ML estimates for real and hypothetical materials

* Li2BaGeS4 [I-42m]: ML-r2SCAN+rVV10 hole mass (in the ab plane) 0.91 m_e
* F2 La2 O1 Se1 [No. 176]: ML-r²SCAN hole mass (in the ab plane) 5.9 m_e
* silver tantalum vanadium telluride (Ag6TaVTe8) [No. 115]: ML-r2SCAN+rVV10 hole mass (in the ab plane) 0.59 m_e
* PdMgCuF6 [P-31c]: ML-r2SCAN+U hole mass (in the ab plane) 7.7 m_e
* Mn6 Po8 Ta1 V1 [No. 115]: ML-r2SCAN+rVV10 hole mass (in the ab plane) 1.84 m_e
* K2 O5 Si1 Ti1 [No. 129]: ML-r²SCAN hole mass (in the ab plane) 1.86 m_e
* TlHgMo2O8 [P-3m1]: ML-r²SCAN hole mass (in the ab plane) 4.7 m_e
* Br1 Cl2 Mn1 Rb1 [No. 166]: ML-r2SCAN+U+rVV10 hole mass (in the ab plane) 3.4 m_e
* Zn2CoF6 [R3]: ML-r2SCAN+U hole mass (in the ab plane) 23.3 m_e
* silver iron chromium fluoride (AgFeCrF6) [No. 163]: ML-r2SCAN+U hole mass (in the ab plane) 17.8 m_e
* Ag1 Li2 S4 Sb1 [No. 82]: ML-r2SCAN+rVV10 hole mass (in the ab plane) 1.62 m_e
* yttrium cesium selenide (YCsSe2) [No. 166]: ML-r2SCAN+rVV10 hole mass (in the ab plane) 0.59 m_e